# ML estimates for possibly hypothetical materials (not simulated directly)

Mo2C(101) (ζ-Fe2N type) with a Ru(0001) overlayer was studied in ML-r2SCAN+rVV10 (remark: this method failed a lab check), where its W_sep equals 4.55 J m⁻². Ti2N(101) (anti-rutile type) with an Au(111) overlayer was studied in ML-r2SCAN+rVV10 (remark: this method failed a lab check), where its W_sep equals 3.07 J m⁻². Within ML-r2SCAN+rVV10, SnO2(100) (rutile type) with an AgMg(110) overlayer (remark: this method failed a lab check) is found to have a W_sep of 2.03 J m⁻². Li3PO4(010) (lithiophosphate type) with a Ba(110) overlayer was studied in ML-r2SCAN+rVV10 (remark: this method failed a lab check), where its W_sep equals 0.43 J m⁻². Within ML-r2SCAN+rVV10, Pd2Si(0001) (Fe2P type) with a Ni(111) overlayer (remark: this method failed a lab check) is found to have a W_sep of 3.36 J m⁻². Within ML-r2SCAN+rVV10, RuB2(110) (ruthenium diboride type) with a CuAu(101) overlayer (remark: this method failed a lab check) is found to have a W_sep of 2.91 J m⁻². Within ML-r2SCAN+rVV10, Pb(001) on MgTiO3(0001) (ilmenite structure) (remark: this method failed a lab check) is found to have a W_sep of 0.50 J m⁻². Within ML-r2SCAN+rVV10, OsO2(110) (rutile type) with a Zn(0001) overlayer (remark: this method failed a lab check) is found to have a W_sep of 1.69 J m⁻². Within ML-r2SCAN+rVV10, YTaO4(010) (M′-fergusonite type) with a Sb(0001) overlayer (remark: this method failed a lab check) is found to have a W_sep of 0.30 J m⁻². W-terminated WC(0001) (tungsten carbide type) with a Hf(0001) overlayer was studied in ML-r2SCAN+rVV10 (remark: this method failed a lab check), where its W_sep equals 4.78 J m⁻². Within ML-r2SCAN+rVV10, LiTaO3(10−10) (lithium niobate type) with a Cr(110) overlayer (remark: this method failed a lab check) is found to have a W_sep of 1.78 J m⁻². Pt(111) on WSi2(110) (molybdenum disilicide structure) was studied in ML-r2SCAN+rVV10 (remark: this method failed a lab check), where its W_sep equals 4.78 J m⁻².